Learned estimates of DFT results for real and hypothetical materials:

Calculations on TmSi2Bi2TeSe4 (P6/mmm) with ML-HSE06 (remark: 4f levels left out) yield a predicted Eg of 0.00 eV.
With ML-HSE06, we obtain for LaNdGeS (Ima2, #46) (remark: 4f levels left out) a predicted Eg of 0.00 eV.
With ML-HSE06, we obtain for K2Zn2Mo3O12 (P21/c) a predicted Eg of 5.25 eV.
Calculations on BaYMgTaO6 (Pc) with ML-HSE06 yield a predicted Eg of 5.69 eV.
With ML-HSE06, we obtain for C14H13NO4 (Pc, #7) a predicted Eg of 3.44 eV.
Calculations on Na4MoSe5 (P1) with ML-HSE06 yield a predicted Eg of 0.98 eV.
Calculations on Ba2YbAl2O6 (R-3m, #166) with ML-HSE06 yield a predicted Eg of 1.22 eV.
Calculations on Cs4PbO3 (P21, #4) with ML-HSE06 yield a predicted Eg of 2.94 eV.
With ML-HSE06, we obtain for Cs5ScS4 (Immm, #71) a predicted Eg of 3.30 eV.
With ML-HSE06, we obtain for C24H28N4O14 (P1) a predicted Eg of 3.87 eV.
With ML-HSE06, we obtain for NaGeSbTe3 (P3m1) a predicted Eg of 1.08 eV.
Calculations on Ag2CrF6 (P-1) with ML-HSE06 yield a predicted Eg of 1.18 eV.
With ML-DD-RSH-CAM with spin-orbit coupling, we obtain for MgGa2MoPd3O13 (Ima2) a predicted Eg of 2.67 eV.
With ML-HSE06+D3, we obtain for SrZnO(OH)I (R-3m, #166) a predicted Eg of 3.69 eV.
With ML-HSE06, we obtain for ScAl8Rh3Se19 (Pm, #6) a predicted Eg of 1.13 eV.
Calculations on La2ScAl3B2O12 (P1, #1) with ML-HSE06 yield a predicted Eg of 6.11 eV.
Calculations on Cs4Na3CaMnTe3 (C2/m, #12) with ML-HSE06+D3 yield a predicted Eg of 1.58 eV.
Calculations on SrZn2O3 (P63mc, #186) with ML-HSE06 yield a predicted Eg of 2.92 eV.
Calculations on KCaAuF6 (P-31c, #163) with ML-HSE06 yield a predicted Eg of 4.13 eV.
Calculations on Ti2Ag4TeSeO12 (Pnn2, #34) with ML-HSE06 yield a predicted Eg of 2.37 eV.
With ML-GW (G0W0@HSE06), we obtain for FeSn15Te16 (P21, #4) a predicted Eg of 0.56 eV.
With ML-HSE06, we obtain for Ni3ZnO4 (P-43m, #215) a predicted Eg of 2.45 eV.
With ML-HSE06, we obtain for Sr4BiTaV6O22 (Amm2, #38) a predicted Eg of 2.00 eV.
With ML-HSE06, we obtain for Zn3Ta2MoO9 (P-3m1) a predicted Eg of 0.28 eV.